Rough figures, taken from calculations and perturbed at random

We ran approximate HSE06 on a complex of Be at a Si site and Ge in place of one Si atom in 4H-SiC (space group P63mc) and found that its ε(0/-1) referenced to the valence band edge is 0.35 eV.